Machine-learning estimates, not calculations

Within surrogate r2SCAN, K substituting C and migrating via a C vacancy with charge -1 in 4H-SiC is found to have a diffusion barrier of 4.24 eV.

Within surrogate r2SCAN, Fe in interstitial configuration carrying total charge +1 in hafnon, HfSiO4 is found to have a diffusion barrier of 0.52 eV.

P(i) carrying total charge +5 in Cu2O (Pn-3m) (cuprite) was studied in ML-predicted HSE06, where its hopping barrier for long-range diffusion equals 1.57 eV.

The +2 state of mobile interstitial C in β-Ga2O3 was studied in ML-predicted HSE06, where its migration barrier equals 1.42 eV.

P on the O site paired with a O vacancy, q = +1 in anatase TiO2 was studied in estimated r2SCAN, where its migration energy equals 2.1 eV.

Within ML-r2SCAN, Se interstitial, q = 0 in wurtzite AlN is found to have a migration energy of 1.37 eV.

Mobile interstitial Mn in charge state +3 in GeO2 (rutile) was studied in ML-predicted r2SCAN, where its long-range migration barrier equals 0.85 eV.

Hf substituting B and migrating via a B vacancy in charge state -2 in BAs (zinc-blende) was studied in estimated r2SCAN, where its kinetic barrier to long-range diffusion equals 3.76 eV.

Interstitial I [-1] in rhombohedral LiTaO3 was studied in ML-estimated r2SCAN, where its migration barrier equals 1.14 eV.

Al_i in charge state +3 in bulk 2H-MoS2 was studied in ML-estimated r2SCAN, where its migration barrier equals 1.17 eV.

Within ML-estimated HSE06, S(i), q = -2 in zinc-blende CdTe is found to have a migration barrier of 1.09 eV.

Interstitial Cl atoms in the +1 charge state in Y2O3 (bixbyite) was studied in ML-r2SCAN, where its energy barrier for diffusion (excluding formation) equals 1.58 eV.